Surrogate-model predictions

Fm-3m Al(111) on a R-3 ZnPdF6(01-12) substrate / estimated r²SCAN+rVV10 (remark: this method failed a lab check: work of separation) / work of separation: 4.4 J/m²
Fd-3m LaMg2(111) on a P4/mmm TiAl(001) substrate / estimated r²SCAN+rVV10 / work of separation: 2.6 J/m²
F-43m GaN(110) on a Cmcm AgCuS(010) substrate / estimated r²SCAN+rVV10 / work of separation: 1 J/m²
Im-3m Cr(100) on a F-43m ZnTe(110) substrate / estimated r²SCAN+rVV10 (remark: this method failed a lab check: work of separation) / work of separation: 1.3 J/m²
Pm-3m ThTe(111) on I4/mcm Zr2Ni(110) / estimated r²SCAN+rVV10 / work of separation: 3.2 J/m²
Cmcm YSi(010) on an I4/mmm Dy2O2Te(101) substrate / estimated r²SCAN+rVV10 (remark: this method failed a lab check: work of separation) / work of separation: 1.4 J/m²
Pm-3m YbIn(110) on a Cm InGa3N4(010) [wurtzite (11-20)] substrate / estimated r²SCAN+rVV10 (remark: this method failed a lab check: work of separation) / work of separation: 2 J/m²
Ce(111) coating on Hf-ended SrHfO3(101) (orthorhombic perovskite type) / estimated r²SCAN+rVV10 (remark: this method failed a lab check: a work of adhesion's change between two substrates) / work of separation: 1.8 J/m²
Pm-3m FeCo(110) on a P4/mbm Hf3Ge2(100) substrate / estimated r²SCAN+rVV10 / work of separation: 3.8 J/m²
Im-3m Na(110) on a R-3m PtCoO2(01-12) substrate / estimated r²SCAN+rVV10 / work of separation: 1.5 J/m²
Hf(0001) coating on NbN(001) (rock salt type) / estimated r²SCAN+rVV10 (remark: this method has passed no lab check, and failed one on pairs that react) / work of separation: 3.1 J/m²
P63/mmc Sr(0001) on P-3m1 HfSe2(0001) / estimated r²SCAN+rVV10 (remark: this method failed a lab check: work of separation) / work of separation: 1.3 J/m²
Fd-3m MgAl2O4(110) on a F-43m GaP(110) substrate / estimated r²SCAN+rVV10 / work of separation: 1.1 J/m²
Fd-3m Ge(100) on a Fd-3m Si(111) substrate / estimated r²SCAN+rVV10 / work of separation: 2.2 J/m²
Pm-3m VTc(100) on a P4/mmm MnAl(001) substrate / estimated r²SCAN+rVV10 / work of separation: 4.9 J/m²
Pt3Sn(111) coating on RuO2(101) (rutile type) / estimated r²SCAN+rVV10 (remark: this method has passed no lab check, and failed one on pairs that react) / work of separation: 1.7 J/m²
P4mm PbTiO3(210) on a Fm-3m LiI(100) substrate / estimated r²SCAN+rVV10 / work of separation: 0.9 J/m²
Pm-3m MgAg(100) on a Pm-3n Nb3Pt(100) substrate / estimated r²SCAN+rVV10 / work of separation: 2.9 J/m²
P63/mmc Zr3Al3C5(0001) on P-6m2 NbN(10-11) / estimated r²SCAN+rVV10 / work of separation: 2.9 J/m²
P63/mmc AuSn(10-10) on a Fm-3m Pt(111) substrate / estimated r²SCAN+rVV10 / work of separation: 2.6 J/m²
I4/mcm Zr2Si(211) on a R-3m Bi2Se3(0001) substrate / estimated r²SCAN+rVV10 (remark: this method failed a lab check: work of separation) / work of separation: 1.8 J/m²
Fd-3m MgAl2O4(100) on a F-43m AlP(100) substrate / estimated r²SCAN+rVV10 / work of separation: 3.3 J/m²
Pm-3m TmMg(110) on a Pbcn Rh2O3(100) substrate / estimated r²SCAN+rVV10 (remark: this method failed a lab check: work of separation) / work of separation: 4.9 J/m²
P42/nmc ZrO2(100) on a Fm-3m Mg2Si(110) substrate / estimated r²SCAN+rVV10 / work of separation: 1.6 J/m²